Learned estimates of DFT results for real and hypothetical materials

Ba12Sn6Zr5TiO36 [P-3m1] by ML-HSE06 → predicted E_gap 5.02 eV